## amorphous Ir77Bi15Al8 oxynitride with 43% N
ML-r2SCAN with HSE06's shift results
remark: a learned potential made the glass; this method failed a lab check
n(633 nm): 2.416

## Al0.6N0.12O0.06H0.22 glass (2.539 g/cm3)
ML-r2SCAN with HSE06's shift results
remark: a learned potential made the glass; this method failed a lab check
n(633 nm): 3.07

## Al0.47Si0.29Hf0.24O1.765 glass
ML-r2SCAN with HSE06's shift results
remark: a learned potential made the glass; this method failed a lab check
n(633 nm): 1.726

## amorphous Si96Al4 oxide
ML-r2SCAN with HSE06's shift results
remark: a learned potential made the glass; this method failed a lab check
n(633 nm): 1.470

## Si0.94W0.06O2.06 glass
ML-r2SCAN with HSE06's shift results
remark: a learned potential made the glass; this method failed a lab check
n(633 nm): 1.500

## Sr0.68Si0.32O1.32 glass
ML-r2SCAN with HSE06's shift results
remark: a learned potential made the glass; this method failed a lab check
n(633 nm): 1.719

## amorphous Si96Sr4 oxide
ML-r2SCAN with HSE06's shift results
remark: a learned potential made the glass; this method failed a lab check
n(633 nm): 1.478

## glassy Si0.8Na0.16Ti0.04Ox
ML-r2SCAN with HSE06's shift results
remark: a learned potential made the glass; this method failed a lab check
n(633 nm): 1.503

## amorphous Sb45Zn38Ga17 oxide
ML-r2SCAN with HSE06's shift results
remark: a learned potential made the glass; this method failed a lab check
n(633 nm): 2.025

## Al0.49Si0.22Mg0.15K0.14O1.395 glass
ML-r2SCAN with HSE06's shift results
remark: a learned potential made the glass; this method failed a lab check
n(633 nm): 1.562

## Si0.68Al0.18B0.14O1.84 glass
ML-r2SCAN with HSE06's shift results
remark: a learned potential made the glass; this method failed a lab check
n(633 nm): 1.479

## Nb0.51Ti0.38Sr0.11O2.145 glass
ML-r2SCAN with HSE06's shift results
remark: a learned potential made the glass; this method failed a lab check
n(633 nm): 2.220

## aluminum hafnium oxynitride glass (Hf/(Al+Hf) = 0.09, N/(N+O) = 0.47)
ML-r2SCAN with HSE06's shift results
remark: a learned potential made the glass; this method failed a lab check
n(633 nm): 1.941

## aluminum silicon hafnium oxynitride glass (Si/(Al+Si+Hf) = 0.33, Hf/(Al+Si+Hf) = 0.14, N/(N+O) = 0.13)
ML-r2SCAN with HSE06's shift results
remark: a learned potential made the glass; this method failed a lab check
n(633 nm): 1.751

## Sn0.47Bi0.33Ta0.2O1.935 glass
ML-r2SCAN with HSE06's shift results
remark: a learned potential made the glass; this method failed a lab check
n(633 nm): 2.175

## glassy Zn0.58Al0.33Ga0.09Ox
ML-r2SCAN with HSE06's shift results
remark: a learned potential made the glass; this method failed a lab check
n(633 nm): 1.846

## Ga0.6Zr0.4O1.7 glass
ML-r2SCAN with HSE06's shift results
remark: a learned potential made the glass; this method failed a lab check
n(633 nm): 2.008

## silicon scandium lanthanum zirconium oxynitride glass (Sc/(Si+Sc+La+Zr) = 0.35, La/(Si+Sc+La+Zr) = 0.18, Zr/(Si+Sc+La+Zr) = 0.08, N/(N+O) = 0.37)
ML-r2SCAN with HSE06's shift results
remark: a learned potential made the glass; this method failed a lab check
n(633 nm): 2.104

## amorphous B91Y9 oxide
ML-r2SCAN with HSE06's shift results
remark: a learned potential made the glass; this method failed a lab check
n(633 nm): 1.549

## Si0.42Zn0.31In0.22Al0.05O1.555 glass
ML-r2SCAN with HSE06's shift results
remark: a learned potential made the glass; this method failed a lab check
n(633 nm): 1.745

## amorphous Y38Si32La30 oxide
ML-r2SCAN with HSE06's shift results
remark: a learned potential made the glass; this method failed a lab check
n(633 nm): 1.875

## aluminum tantalum oxynitride glass (Ta/(Al+Ta) = 0.39, N/(N+O) = 0.33)
ML-r2SCAN with HSE06's shift results
remark: a learned potential made the glass; this method failed a lab check
n(633 nm): 2.094

## silicon phosphorus boron oxynitride glass (P/(Si+P+B) = 0.16, B/(Si+P+B) = 0.15, N/(N+O) = 0.73)
ML-r2SCAN with HSE06's shift results
remark: a learned potential made the glass; this method failed a lab check
n(633 nm): 1.898

## tungsten lanthanum oxynitride glass (La/(W+La) = 0.08, N/(N+O) = 0.41)
ML-r2SCAN with HSE06's shift results
remark: a learned potential made the glass; this method failed a lab check
n(633 nm): 2.402

## Al0.56La0.27Hf0.17O1.585 glass
ML-r2SCAN with HSE06's shift results
remark: a learned potential made the glass; this method failed a lab check
n(633 nm): 1.864

## Si0.65Sn0.24Ca0.11O1.89 glass
ML-r2SCAN with HSE06's shift results
remark: a learned potential made the glass; this method failed a lab check
n(633 nm): 1.626

## hafnium silicon aluminum oxynitride glass (Si/(Hf+Si+Al) = 0.25, Al/(Hf+Si+Al) = 0.13, N/(N+O) = 0.37)
ML-r2SCAN with HSE06's shift results
remark: a learned potential made the glass; this method failed a lab check
n(633 nm): 2.160

## amorphous Si66Zr22Al12 oxynitride with 85% N
ML-r2SCAN with HSE06's shift results
remark: a learned potential made the glass; this method failed a lab check
n(633 nm): 2.194

## amorphous As70In19Hf11 oxide
ML-r2SCAN with HSE06's shift results
remark: a learned potential made the glass; this method failed a lab check
n(633 nm): 1.842

## amorphous Al oxynitride with 37% N
ML-r2SCAN with HSE06's shift results
remark: a learned potential made the glass; this method failed a lab check
n(633 nm): 1.837

## Si0.47Ge0.39Al0.14O1.93 glass
ML-r2SCAN with HSE06's shift results
remark: a learned potential made the glass; this method failed a lab check
n(633 nm): 1.542

## amorphous Hf33La31Y25Ti11 oxide
ML-r2SCAN with HSE06's shift results
remark: a learned potential made the glass; this method failed a lab check
n(633 nm): 2.069